Learned estimates of DFT results for materials that may not exist (not first-principles results):

ML-r2SCAN+rVV10 run on CuAu (101) deposited on Mg-terminated aluminium diboride-type MgB₂ (0001) (remark: this method failed a lab check) finished: work of separation = 2.79 J/m²